Output of a DFT surrogate for possibly hypothetical materials (not first-principles results)

[an ML model of a dielectric-dependent hybrid+SOC] β-Al1.25In0.5Ga0.25O3/β-(Al0.375Ga0.625)2O3 interface, coherently strained to (010)-oriented β-Al0.75In0.25GaO3 (remark: this method failed a lab check): conduction band offset (β-Al0.75Ga1.25O3 relative to β-Al1.25In0.5Ga0.25O3) = 0.4 eV
[ML-DFT-r2SCAN] Hf4Ni10Mo7P8N14 (Immm): ρ(300 K) = 63 μΩ cm
[ML-DFT-HSE06] gallium(II) telluride (GaTe) (R3m, #160), missing Te atom (v_{Te}) (remark: further charges may be stable): charge-state transition level (0/-) referenced to the VBM = 0.5 eV
[ML-DFT-r2SCAN] Ag7In2La12Ni (Fm-3m, #225) (remark: without LO-TO splitting): highest Γ-point phonon frequency = 137 cm⁻¹
[ML-r2SCAN+rVV10] tetragonal Cu2CdGeSe4 (001) on top of tetragonal Cu2CdSiTe4 (001) (remark: this method failed a lab check): interfacial work of separation = 0.8 J/m²
[ML-DFT-r2SCAN] amorphous SiO2/HfO2 stack with an oxide layer whose cations are 75% thorium and 25% strontium (remark: a learned potential made the glass; this method failed a lab check; the HfO2 is largely crystalline): gate threshold voltage shift = -0.61 V
[an ML model of the study of adsorption in HSE06+D4 (starting from r2SCAN's structures)] AuCo3Er2 (0001) (R-3m, #166): hydrogen adsorption energy E_ads at the HSE06-D4 level = -0.9 eV
[ML-r2SCAN with HSE06 band edges] CsCuLu2Se4 (Cmcm, #63), missing Lu atom (v_{Lu}) (remark: further charges may be stable): charge-state transition level (+/0) referenced to the VBM = 0.1 eV
[ML-DFT-r2SCAN] La2AgAl7 (P-4m2): bulk elastic modulus = 75 GPa
[ML-DFT-r2SCAN] Sc5Si3/InAlAs2 (110) contact: interfacial energy per unit area (γ_int) = -0.3 J/m²
[ML-DFT-r2SCAN] LaRuY2 (021) (Cmcm, #63): work function φ = 2.7 eV
[ML-DFT-r2SCAN] thoria (ThO2) (P42/mnm, #136), (301) slab: ionization potential = 5.6 eV
[ML-r2SCAN with HSE06 band edges] MnO4Ti (P21, #4), Al dopant on a Mn site (Al_{Mn}), at the defect's most favorable μ limit (remark: further charges may be stable): midgap formation energy = 1.0 eV
[ML-DFT-r2SCAN] Ni7Pt5 (C222): Drude plasma frequency = 5.0 eV
[ML-DFT-r2SCAN] AuRhRuV2 (P21/m, #11): predicted band gap = 0.0 eV
[ML-r2SCAN+U] Na5Fe2SnBi2F22 (Pc): electron band mass = 27 m_0
[ML-r2SCAN+rVV10] CsZnScF6 (P-31c): electron band mass = 0.7 m_0
[ML-r2SCAN+rVV10] Hf40Si36In24 amorphous alloy (remark: a learned potential made the glass): material density = 9.6 g/cc
[ML-DFT-r2SCAN] Rb2SnTe5 (I4/mcm, #140), temperature: 300: Tr(κ_L)/3 of the isotopically pure material at room temperature (BTE, r2SCAN functional) = 0.6 W/m·K
[ML-r2SCAN+rVV10 with HSE06 band edges] trigonal BaZnO2 (10-12) contacted by orthorhombic PtGe (011), fit 2 (remark: this method failed a lab check): n-SBH = 1.2 eV
[ML-DFT-PBEsol] Pd3PtSi4 (Pm, #6): rigidity modulus = 72 GPa
[ML-DFT-r2SCAN] Co4Ge33Pd11Ti16 (Amm2, #38): formation enthalpy = -0.4 eV/atom
[ML-r2SCAN+rVV10] CuSbTe3 (P21/m, #11): bulk elastic modulus = 33 GPa
[ML-DFT-r2SCAN] a-Si0.8Ta0.2O1.77N0.22 (remark: a learned potential made the glass): formation energy = -2.7 eV/atom